Rough figures, taken from calculations and perturbed at random

crystal & symmetry & case & method & remark & result \\
\hline
hexagonal GaN & - & C-on-N substitution in the first coordination shell of a single Mg atom replacing Ga & approximate HSE06 & - & binding energy (positive if they attract) (C_N(-1) + Mg_Ga(-1) → C_N–Mg_Ga(-2)) -0.93 eV \\
diamond & - & single B atom replacing C directly beside P substituting for C & approximate HSE06 & - & pair binding energy for a Fermi level at the valence band's top 0.8 eV \\
hexagonal La2O3 & P-3m1 & H interstitial and an interstitial O atom side by side & approximate HSE06 & the host may rearrange around O_i(+2) & binding energy at E_F = the host's own trapped hole's level -0.94 eV \\
SiGe, ordered as zinc blende (the real alloy is random) & - & complex of a Sn_Ge substitution and interstitial fluorine & approximate HSE06 & Sn_Ge(0) can rearrange into a lower defect; F_i can rearrange into a lower defect & stabilization energy of the pair in Sn_Ge(0) + F_i(-1) → Sn_Ge–F_i(-1) 0.46 eV \\
InGaZnO4 & P2/m & Al_Zn-V_O pair, an ordered alloy & approximate HSE06 & - & fixed-charge binding energy for Al_Zn(+1) + v_O(0) → Al_Zn–v_O(+1) -0.45 eV \\
monoclinic HfO2 & - & C-on-O substitution as a nearest neighbour of the Ta_Hf substitutional defect & approximate HSE06 & C_O–Ta_Hf(+7) may not be converged; the host may rearrange around C_O(+6); C_O(+6) may not be converged & pair binding energy for a Fermi level at the host's own trapped hole's level -1.96 eV \\
beta-Ga2O3 & - & interstitial O with one Hf atom in place of a host Ga atom as its nearest neighbour & approximate HSE06 & - & binding energy (Fermi level at the host's own trapped hole's level) -0.17 eV \\
zinc-blende InP & - & Cd on In's site next to a vacancy of In & approximate HSE06 & Cd_In–v_In(0) can rearrange into a lower defect; the host may rearrange around Cd_In–v_In(0); Cd_In–v_In can rearrange into a lower defect; v_In(0) can rearrange into a lower defect; the host may rearrange around v_In(0); v_In can rearrange into a lower defect & complex binding energy with E_F at the valence band's top 1.9 eV \\
quartz-type GeO2 & - & Al on Ge's site next to P on Ge's site & approximate HSE06 & - & binding energy (positive if they attract) (Al_Ge(-1) + P_Ge(+1) → Al_Ge–P_Ge(0)) 1.1 eV \\
zinc-blende GaAs & - & substitutional B on the Ga site and substitutional B on the Ga site on neighbouring sites & approximate HSE06 & - & complex binding energy, B_Ga(0) + B_Ga(0) → B_Ga–B_Ga(0) 0.42 eV \\
2H-WS2 & P63/mmc & O_S substitution paired with oxygen on the sulfur site & approximate HSE06 & - & complex binding energy, O_S(0) + O_S(0) → O_S–O_S(0) 0.12 eV \\
wurtzite AlN & - & Li on Al's site next to Ti on Al's site & approximate HSE06 & - & binding energy of the neutral pair 3.01 eV \\
2H-MoS2 & P63/mmc & substitutional P on the S site immediately neighbouring the V_Mo defect & approximate HSE06 & P_S–v_Mo(-1) can rearrange into a lower defect; P_S–v_Mo can rearrange into a lower defect & complex binding energy, P_S(-1) + v_Mo(0) → P_S–v_Mo(-1) 1.1 eV \\
bixbyite Sc2O3 & - & vacant Sc site beside a missing O atom & approximate HSE06 & the host may rearrange around v_O–v_Sc(+2); the host may rearrange around v_Sc(+2); a lower state of v_Sc(+2) may be missing & binding energy with the Fermi level at the host's own trapped hole's level -0.2 eV \\
bulk hexagonal BN & - & complex of Be at a B site and Si at a B site & approximate HSE06 & - & neutral binding energy 4.14 eV \\
HfZrO4 & Pc & scandium substituting for hafnium next to an extra, interstitial hydrogen atom, an ordered alloy & approximate HSE06 & - & binding energy for all-neutral constituents 5.38 eV \\
diamond-cubic Ge & Fd-3m & Al_Ge-Sn_Ge pair & approximate HSE06 & - & defect-pair binding energy for Al_Ge(-1) + Sn_Ge(0) → Al_Ge–Sn_Ge(-1) 0.02 eV \\
monoclinic ZrO2 & - & nearest-neighbor pair of a V_Zr vacancy and a hafnium atom occupying a zirconium site & approximate HSE06 & the host may rearrange around Hf_Zr–v_Zr(0); Hf_Zr–v_Zr can rearrange into a lower defect; the host may rearrange around v_Zr(0); v_Zr can rearrange into a lower defect & fixed-charge binding energy for Hf_Zr(0) + v_Zr(0) → Hf_Zr–v_Zr(0) 0.09 eV \\
β-Si3N4 & - & complex of a single H interstitial and a single Ge atom replacing Si at nearest-neighbour separation & approximate HSE06 & - & binding energy (positive if they attract) (between neutral defects) -0.23 eV \\
cubic CaF2 & - & O on F's site next to a vacancy of Ca & approximate HSE06 & O_F–v_Ca can rearrange into a lower defect & binding energy (positive if they attract) (O_F(0) + v_Ca(-2) → O_F–v_Ca(-2)) 0.53 eV \\
α-quartz SiO2 & - & sodium interstitial beside a nitrogen atom occupying an oxygen site & approximate HSE06 & - & binding energy when E_F lies at the valence band's top -0.91 eV \\
wurtzite ZnO & - & N occupying one O site with Ag at a site normally held by Zn as its nearest neighbour & approximate HSE06 & - & binding energy evaluated at the conduction band's bottom -0.05 eV \\